AgAl2O4 in P-3, no. 147 | ML-r²SCAN and HSE06 | high-frequency relative permittivity 4.34
amorphous Si-B-Ca-O-N (cation ratio Si:B:Ca = 58:21:21, N/(N+O) = 0.63) | ML-r²SCAN (remark: a learned potential made the glass) | ε(0) 8.6
MnHg2O4(001) slab in Immm, no. 71 | an ML model of the study of adsorption in HSE06+D4 (starting from r²SCAN+rVV10's structures) | ΔE_ads(H2O) at the HSE06-D4 level -0.69 eV
Th2HfTaON5 in Pc, no. 7 | ML-r²SCANh (remark: without LO-TO splitting) | top zone-centre optical mode 821 1/cm
Cs9NaSn2S3 in P63/mmc, no. 194 | ML-r²SCAN+rVV10 | hole effective mass m_h* 2.63 m_0
trigonal MgCl2 (0001) on a bcc Mo (100) substrate | ML-r²SCAN+rVV10 (remark: this method failed a lab check) | ideal work of separation (W_sep) 0.52 J/m^2
Hf (0001) deposited on anatase-type TiO2 (001) | ML-r²SCAN+rVV10 with HSE06 band edges | n-type barrier height -0.02 eV
amorphous YLaZrSrOx (Y:La:Zr:Sr = 40:30:20:10) | ML-r²SCAN (remark: a learned potential made the glass) | ε(0) 21.3
amorphous Hf-Zr-O-N (cation ratio Hf:Zr = 64:36, N/(N+O) = 0.5) | ML-r²SCAN+rVV10 (remark: a learned potential made the glass) | ΔE_form -2.68 eV per atom
amorphous Si-Mg-B-O-N (cation ratio Si:Mg:B = 66:22:12, N/(N+O) = 0.28) | ML-r²SCAN (remark: a learned potential made the glass) | ε(0) 6.37
BeCoBH14C11F6 in P-1, no. 2 | ML-r²SCAN+rVV10 | predicted energy gap 2.53 eV
stannite Ag2CdSnSe4, 300 K | ML-r²SCAN+rVV10 | phonon thermal conductivity of the isotopically pure crystal 0.54 W/m-K